Output of a DFT surrogate for known or invented materials:

[ML-r2SCAN with HSE06 band edges] Al2 Mg1 N4 Si1 (I-42m, No. 121), substitutional vanadium on the Si site, in the growth that favours it most (remark: further charges may be stable): defect formation energy with EF halfway between the VBM and CBM = 0.89 eV
[ML-r2SCAN with HSE06 band edges] RaPb4Pd2O8 (I4/mmm), K on Ra's site, in the growth that favours it most (remark: further charges may be stable): defect formation energy with EF halfway between the VBM and CBM = 0.23 eV
[ML-r2SCAN with HSE06 band edges] Mg2 O4 Sn1 (Fd-3m, No. 227), substitutional vanadium on the Mg site, in the growth that favours it most (remark: further charges may be stable): defect formation energy with EF halfway between the VBM and CBM = -0.74 eV
[ML-r2SCAN+rVV10 with HSE06 band edges] Ba1 Mg2 P2 (P-3m1, No. 164), substitutional La on the Ba site (La_Ba), in the growth that favours it most (remark: further charges may be stable): defect formation energy with EF halfway between the VBM and CBM = -0.55 eV
[ML-r2SCAN with HSE06 band edges] Be3 Te4 Zn1 (P-43m, No. 215), Zn-on-Be antisite (Zn_Be), in the growth that favours it most (remark: further charges may be stable): defect formation energy with EF halfway between the VBM and CBM = 0.00 eV
[ML-r2SCAN+rVV10 with HSE06 band edges] As3 Ge1 Si2 (C2/m, No. 12), substitutional C on the As site (C_As), in the growth that favours it most (remark: further charges may be stable): defect formation energy with EF halfway between the VBM and CBM = 2.11 eV
[ML-r2SCAN+rVV10 with HSE06 band edges] In2 S2 Se2 Zn1 (P1, No. 1), substitutional Cl on the S site (Cl_S), in the growth that favours it most (remark: further charges may be stable): defect formation energy with EF halfway between the VBM and CBM = 0.36 eV
[ML-r2SCAN+rVV10 with HSE06 band edges] Cd2 In1 Li1 Te4 (I-42m, No. 121), Cd vacancy (V_Cd), in the growth that favours it most (remark: further charges may be stable): defect formation energy with EF halfway between the VBM and CBM = 1.20 eV
[an ML model of the study of a defect (r2SCAN, against HSE06's band edges)] Hf1 N2 Zn1 (I4_1/amd, No. 141), substitutional Ga on the Hf site (Ga_Hf) (remark: further charges may be stable): defect formation energy E_f (EF at midgap, most favorable chemical potentials) = 1.47 eV
[an ML model of the study of a defect (r2SCAN, against HSE06's band edges)] Ca2 Li2 Mg1 Sn2 Te6 (R-3m, No. 166), H interstitial defect (H_i) (remark: further charges may be stable): defect formation energy E_f (EF at midgap, most favorable chemical potentials) = 1.47 eV
[ML-r2SCAN with HSE06 band edges] La4Mn3O12 (P21/c), Zr on Mn's site, in the growth that favours it most (remark: further charges may be stable): defect formation energy with EF halfway between the VBM and CBM = 1.10 eV
[ML-r2SCAN+rVV10 with HSE06 band edges] SrSe (Fm-3m), La on Sr's site, in the growth that favours it most (remark: further charges may be stable): defect formation energy with EF halfway between the VBM and CBM = -0.89 eV
[ML-r2SCAN with HSE06 band edges] bytízite (Cu3SbSe3), substitutional F on the Se site (F_Se), in the growth that favours it most (remark: further charges may be stable): defect formation energy with EF halfway between the VBM and CBM = 1.42 eV
[ML-r2SCAN+rVV10 with HSE06 band edges] Cd2 S1 Se1 (P3m1, No. 156), substitutional In on the Cd site (In_Cd), in the growth that favours it most (remark: further charges may be stable): defect formation energy with EF halfway between the VBM and CBM = -0.52 eV
[ML-r2SCAN with HSE06 band edges] Cs2Zn(H2P2O7)2·2H2O (P-1, No. 2), Cs interstitial (Cs_i), in the growth that favours it most (remark: further charges may be stable): defect formation energy with EF halfway between the VBM and CBM = 2.01 eV
[ML-r2SCAN with HSE06 band edges] In4 Li1 S8 Sc1 (R3m, No. 160), S-on-Sc antisite (S_Sc), in the growth that favours it most (remark: further charges may be stable): defect formation energy with EF halfway between the VBM and CBM = 1.70 eV
[ML-r2SCAN+rVV10 with HSE06 band edges] Cu2CdSnTeSe3 (Cm), Mg on Cu's site, in the growth that favours it most (remark: further charges may be stable): defect formation energy with EF halfway between the VBM and CBM = 0.46 eV
[ML-r2SCAN with HSE06 band edges] PKU-5 (Al4B6O15), N on O's site, in the growth that favours it most (remark: further charges may be stable): defect formation energy with EF halfway between the VBM and CBM = 2.42 eV
[ML-r2SCAN with HSE06 band edges] As1 Ga1 (F-43m, No. 216), substitutional Ce on the Ga site (Ce_Ga), in the growth that favours it most (remark: further charges may be stable): defect formation energy with EF halfway between the VBM and CBM = 2.96 eV
[an ML model of the study of a defect (r2SCAN+rVV10, against HSE06's band edges)] Gd1 O12 S2 Sb1 Sn1 (C2, No. 5), substitutional C on the Sb site (C_Sb) (remark: further charges may be stable): defect formation energy E_f (EF at midgap, most favorable chemical potentials) = 2.80 eV
[ML-r2SCAN+rVV10 with HSE06 band edges] B1 Se3 Y1 (P2_1/c, No. 14), B-on-Y antisite (B_Y), in the growth that favours it most (remark: further charges may be stable): defect formation energy with EF halfway between the VBM and CBM = 2.05 eV
[ML-r2SCAN with HSE06 band edges] LiDyP4O12 (C2/c), Li on P's site, in the growth that favours it most (remark: further charges may be stable): defect formation energy with EF halfway between the VBM and CBM = 2.96 eV
[ML-r2SCAN with HSE06 band edges] SrGa2Si2O8 (C2/c), P on Si's site, in the growth that favours it most (remark: further charges may be stable): defect formation energy with EF halfway between the VBM and CBM = -0.45 eV
[ML-r2SCAN+rVV10 with HSE06 band edges] MgBeSn2As4 (I-4), Mn on Mg's site, in the growth that favours it most (remark: further charges may be stable): defect formation energy with EF halfway between the VBM and CBM = 0.07 eV